crystal; symmetry; theory; predicted E_gap [eV]
Ca1 Mg1 P2 Sr1; P3m1, #156; ML-HSE06; 2.01
Cu4 O4 V1; Pban, #50; ML-HSE06; 1.76
LiMg2TeO6; P21/c; ML-HSE06; 0.21
As8 In7 Mg2 Pd21; Pbcm, #57; ML-HSE06; 0.00
Al2BaAs; I-42d; ML-HSE06; 0.00
Ba1 F12 Hg2 Sn3; C2/c, #15; an ML model of an optimally tuned hybrid with spin-orbit coupling; 4.59
Fr7Mo2W4Cl12O14; C2/m; ML-HSE06; 1.53
Ir2WMo2O12; Pbcn; ML-HSE06; 2.15
Li6 O11 Sb2 Zr2; Cm, #8; ML-HSE06; 3.96
As1 Cs2 I6 Na1; Fm3̄m, #225; ML-HSE06; 2.37
Ag1 Cu5 Pd2; Pbam, #55; ML-HSE06; 0.00
Ba5 Mg10 O27 Sn6; P1̄, #2; ML-HSE06; 4.41